However they are worded, all statements below give machine-learned estimates of the named method's results, not calculations or measurements. Some random noise has been added.

In ML-r²SCAN+rVV10, the work of separation (relaxed separated slabs minus the joined interface, per unit area, with the impurity on its preferred side) associated with Nb(110)/PtCoO2(01-12) with N impurities at 5.8e14 cm⁻² between film and substrate (remark: this method has passed no lab check, and failed one on pairs that react) is about 2.9 J m-2.
We consider an overlayer of Al(001) on rutile-type TiO2(110) with an amount of O equivalent to 2/3 ML at the buried interface (remark: this method failed a lab check: a work of adhesion's change between two substrates), for which the ML-r²SCAN+rVV10 relaxed interfacial work of separation is 2.3 J m-2.
Q: What is the ML-DFT-r2SCAN relaxed work of adhesion for NbB(010) covered first with 2.4 Si atoms per square nanometre and then with W(110) (remark: not checked against measurements)? A: 3.9 J m-2.
The interfacial work of separation (both surfaces relaxed, impurity retained by the one that binds it more strongly) for the Nb(110)/BaF2(110) interface after the addition of 6.7 O atoms per square nanometre (remark: this method failed a lab check: a work of adhesion's change between two substrates), according to ML-r²SCAN+rVV10, is 0.7 J m-2.
